| crystal | functional | remark | work of separation [J/m2] |
|---|---|---|---|
| W(110) coating on LiYF4(112) | ML-r2SCAN+rVV10 | this method failed a lab check | 0.69 |
| Cu3Au(111) coating on BeO(10−10) | ML-r2SCAN+rVV10 | this method failed a lab check | 0.65 |